Machine-learning estimates, not calculations

[ML-estimated r2SCAN+rVV10] L12 NbRh3(110) deposited on trigonal Sc2C(01-11): work of separation = 3.85 J m⁻²
[ML-estimated r2SCAN+rVV10] Cmcm LaRh(111) on P-6m2 WC(10-10): work of separation = 3.19 J m⁻²
[ML-estimated r2SCAN+rVV10] CsCl-type VTc(110) deposited on K2NiF4-type Ba2ZrS4(001) (remark: this method failed a lab check: work of separation): work of separation = 1.75 J m⁻²
[ML-estimated r2SCAN+rVV10] I4/mcm Zr2Ni(110) on Fm-3m ZrB12(111): work of separation = 6.9 J m⁻²
[ML-estimated r2SCAN+rVV10] cubic TiIr3(100) deposited on MgCu2-type YNi2(100): work of separation = 4.3 J m⁻²
[ML-estimated r2SCAN+rVV10] hexagonal Zr5Si3(10-11) deposited on cubic CdS(110) (remark: this method failed a lab check: work of separation): work of separation = 2.18 J m⁻²
[ML-estimated r2SCAN+rVV10] Pm-3n Mo3Si(100) on Fm-3m TiN(100): work of separation = 2.36 J m⁻²
[ML-estimated r2SCAN+rVV10] monoclinic HfSe3(001) deposited on orthorhombic SiS2(110): work of separation = 0.19 J m⁻²
[ML-estimated r2SCAN+rVV10] Zr(0001) bonded to Li2CO3(001) (remark: this method failed a lab check: a work of adhesion's change between two substrates): work of separation = 0.62 J m⁻²
[ML-estimated r2SCAN+rVV10] trigonal PtSe2(0001) deposited on cubic FeSi(100) (remark: this method failed a lab check: work of separation): work of separation = 1.41 J m⁻²
[ML-estimated r2SCAN+rVV10] bcc Cr(111) deposited on cubic SrMg(100): work of separation = 2.28 J m⁻²
[ML-estimated r2SCAN+rVV10] Imm2 Cu2GeTe3(010) on Pm-3n W(110): work of separation = 2.82 J m⁻²